Estimated by a model fitted to DFT

{"formula": "Ag(001)/CrB-type YSi(111) stack", "xc": "ML-estimated r²SCAN+rVV10", "remark": "this method has passed no lab check, and failed one on pairs that react", "ideal work of separation [J/m^2]": 1.84}
{"formula": "LiPb(112̄0)/TiSi₂(010) (Fddd)", "xc": "ML-estimated r²SCAN+rVV10", "ideal work of separation [J/m^2]": 1.33}
{"formula": "Zr₂Ni(211)/Li₂Te(110)", "xc": "ML-estimated r²SCAN+rVV10", "remark": "this method failed a lab check: work of separation", "ideal work of separation [J/m^2]": 1.21}
{"formula": "ZrAl₃(101)/TiSi₂(010) (Cmcm)", "xc": "ML-estimated r²SCAN+rVV10", "ideal work of separation [J/m^2]": 2.86}
{"formula": "CoPt(001)/Ta₃AlC₂(0001)", "xc": "ML-estimated r²SCAN+rVV10", "ideal work of separation [J/m^2]": 5.96}
{"formula": "Cs(100)/Lu(101̄1)", "xc": "ML-estimated r²SCAN+rVV10", "ideal work of separation [J/m^2]": 0.59}
{"formula": "CaAl₄O₇(100)/CaIn₂P₂(0001)", "xc": "ML-estimated r²SCAN+rVV10", "ideal work of separation [J/m^2]": 0.85}
{"formula": "PrMg(100)/Cu₃TaSe₄(110)", "xc": "ML-estimated r²SCAN+rVV10", "remark": "this method failed a lab check: work of separation", "ideal work of separation [J/m^2]": 2.07}
{"formula": "P6/mmm TaB2(0001) on P-31m Ta2N(0001)", "xc": "ML-estimated r²SCAN+rVV10", "ideal work of separation [J/m^2]": 7.84}
{"formula": "Cr₃C₂(001)/Ge(100)", "xc": "ML-estimated r²SCAN+rVV10", "remark": "this method failed a lab check: work of separation", "ideal work of separation [J/m^2]": 2.76}
{"formula": "NbRu(111)/IrSi(101)", "xc": "ML-estimated r²SCAN+rVV10", "ideal work of separation [J/m^2]": 4.38}
{"formula": "TaSb₂(201̄)/KCl(100)", "xc": "ML-estimated r²SCAN+rVV10", "remark": "this method failed a lab check: work of separation", "ideal work of separation [J/m^2]": 0.22}
{"formula": "RbLuO₂(101̄4)/La₃TaO₇(110)", "xc": "ML-estimated r²SCAN+rVV10", "ideal work of separation [J/m^2]": 1.22}
{"formula": "Ni₃Si(100)/VTc(100)", "xc": "ML-estimated r²SCAN+rVV10", "ideal work of separation [J/m^2]": 5.19}
{"formula": "GaO₂H(100)/SiC(110) (F4̄3m)", "xc": "ML-estimated r²SCAN+rVV10", "ideal work of separation [J/m^2]": 4.01}
{"formula": "Pnma SrZrO3(010) on Fd-3m MgAl2O4(100)", "xc": "ML-estimated r²SCAN+rVV10", "ideal work of separation [J/m^2]": 2.41}
{"formula": "Mo₂N(001)/TbZn(100)", "xc": "ML-estimated r²SCAN+rVV10", "ideal work of separation [J/m^2]": 3.36}
{"formula": "ScGe(001)/SiSe₂(100)", "xc": "ML-estimated r²SCAN+rVV10", "remark": "this method failed a lab check: work of separation", "ideal work of separation [J/m^2]": 0.39}
{"formula": "Pt₂B(0001)/Li₂PdO₂(011)", "xc": "ML-estimated r²SCAN+rVV10", "remark": "this method failed a lab check: work of separation", "ideal work of separation [J/m^2]": 1.24}
{"formula": "HfB₂(101̄1)/LaYO₃(001)", "xc": "ML-estimated r²SCAN+rVV10", "remark": "this method failed a lab check: work of separation", "ideal work of separation [J/m^2]": 1.97}
{"formula": "TiSi₂(001) (Fddd)/MnTe(101̄2)", "xc": "ML-estimated r²SCAN+rVV10", "remark": "this method failed a lab check: work of separation", "ideal work of separation [J/m^2]": 1.3}
{"formula": "InTe(100)/ScNiSb(100)", "xc": "ML-estimated r²SCAN+rVV10", "remark": "this method failed a lab check: work of separation", "ideal work of separation [J/m^2]": 1.64}
{"formula": "ThNi₂(0001)/Zn(0001)", "xc": "ML-estimated r²SCAN+rVV10", "ideal work of separation [J/m^2]": 3.14}
{"formula": "Fm-3m NbC(100) on P-3m1 Ta2C(0001)", "xc": "ML-estimated r²SCAN+rVV10", "ideal work of separation [J/m^2]": 4.29}
{"formula": "P4/mmm TaRu(110) on R-3m PdCoO2(01-12)", "xc": "ML-estimated r²SCAN+rVV10", "ideal work of separation [J/m^2]": 3.76}
{"formula": "VH₂(110)/InGaO₃(112̄0)", "xc": "ML-estimated r²SCAN+rVV10", "remark": "this method failed a lab check: work of separation", "ideal work of separation [J/m^2]": 2.37}
{"formula": "Al(111)/CdUO₄(010)", "xc": "ML-estimated r²SCAN+rVV10", "remark": "this method failed a lab check: work of separation", "ideal work of separation [J/m^2]": 1.39}
{"formula": "bcc W(110)/PrOBr(001)", "xc": "ML-estimated r²SCAN+rVV10", "remark": "this method failed a lab check: work of separation", "ideal work of separation [J/m^2]": 0.52}
{"formula": "PtSb(101̄1)/Ru(101̄0)", "xc": "ML-estimated r²SCAN+rVV10", "ideal work of separation [J/m^2]": 3.34}
{"formula": "Ni₃C(101̄4)/Mo₃Si(100)", "xc": "ML-estimated r²SCAN+rVV10", "ideal work of separation [J/m^2]": 4.98}
{"formula": "AuZn(111)/Ag₄SiO₄(101)", "xc": "ML-estimated r²SCAN+rVV10", "remark": "this method failed a lab check: work of separation", "ideal work of separation [J/m^2]": 2.11}
{"formula": "Pd₃Sn(111)/SrCl₂(111)", "xc": "ML-estimated r²SCAN+rVV10", "remark": "this method failed a lab check: work of separation", "ideal work of separation [J/m^2]": 0.46}